# Output of a DFT surrogate for possibly hypothetical materials

Calculations on NbSn<sub>2</sub> deposited on diamond(001) with ML-r2SCAN with HSE06 band edges (remark: this method failed a lab check) yield an n-type Schottky barrier of 4.13 eV.
Calculations on IrTe<sub>2</sub> deposited on BAs(001) with ML-r2SCAN with HSE06 band edges (remark: this method failed a lab check) yield an n-type Schottky barrier of 1.37 eV.
Calculations on YPt<sub>2</sub> deposited on GaN(000-1) with ML-r2SCAN with HSE06 band edges (remark: this method failed a lab check) yield an n-type Schottky barrier of 0.34 eV.
Calculations on HfRh on CdTe(110) with ML-r2SCAN with HSE06 band edges (remark: this method failed a lab check) yield an n-type Schottky barrier of -0.02 eV.